Compound; Space group; Case; Method; Remark; Result
crystalline MoZrN2/ZrO2 gate stack, with 7 interfacial O atoms per nm²; -; -; ML-r2SCAN; "a learned potential made the glass; this method failed a lab check"; EWF 4.76 eV
Ag2CdGeTe3Se; No. 8; H in an interstitial position (H(i)); an ML model of the study of a defect (r2SCAN+rVV10, against HSE06's band edges); further charges may be stable; defect formation energy (DFE) with EF at the center of the band gap, under defect-favoring growth conditions 1.47 eV
Mg10Ir19Be16; No. 217; -; ML-r2SCAN; -; plasma energy ħω_p 3.03 eV
Co5PtSe8; No. 217; -; ML-r2SCAN; -; plasma energy ħω_p 1.84 eV
Ba2YCoNi3As8; No. 11; -; ML-r2SCAN+rVV10; -; predicted band gap Eg 0.00 eV
PdSn3 contact to c-BN(110); -; -; ML-r2SCAN with HSE06 band edges; this method failed a lab check; n-type barrier height 2.24 eV
C12H18Br2N2O2; No. 14; -; ML-r2SCAN+U, with HSE06's ε∞; -; static dielectric constant κ 4.11
CuCrO2 (001) surface; No. 62; -; ML-r2SCAN+D4; -; ionisation energy 4.76 eV
RuO2 on InGaP2(001); -; -; ML-r2SCAN with HSE06 band edges; this method failed a lab check; n-type barrier height 0.93 eV
R-3c TeO3(0001) on Fd-3m Si(100), fit 2; -; -; ML-r2SCAN+rVV10 with HSE06 band edges; -; valence band offset of TeO3 with respect to Si -2.75 eV
orthorhombic BaCl2(001)/orthorhombic LaInO3(001) heterojunction; -; -; ML-r2SCAN+rVV10 with HSE06 band edges; -; valence band offset of BaCl2 with respect to LaInO3 -1.13 eV
RhPSe; No. 198; -; ML-HSE06; -; optical permittivity ε_opt 15.4
CaGeO3 (100) surface; No. 62; from the bulk band edges; ML-r2SCAN; -; ionisation energy 7.32 eV
Fr2BaSrI6; No. 14; -; ML-HSE06; -; predicted band gap Eg 4.95 eV
amorphous Ag31S52Se17; -; -; ML-r2SCAN with HSE06's shift; "a learned potential made the glass; this method failed a lab check"; predicted band gap energy by the Tauc method 0.93 eV
Cr2Co4SnAs (012) surface; No. 11; -; ML-r2SCAN; -; work function 4.30 eV